These calculated values have been blurred a little, so none is exact

Within approximate HSE06, a nearest-neighbor pair of a Na atom at an interstitial site and a C atom occupying a Si site in α-quartz SiO2 in P3221 (remark: C_Si–Na_i can rearrange into a lower defect) is found to have a ε(+2/+1) referenced to the valence band edge of 0.09 eV.